Estimated by a model fitted to DFT

| Compound | Space group | Case | Theory | Migration barrier [eV] |
|---|---|---|---|---|
| 3C-SiC | F-43m, #216 | migration of the Sn_Si–V_Si pair, -2 charge state | estimated DFT-r2SCAN | 3.7 |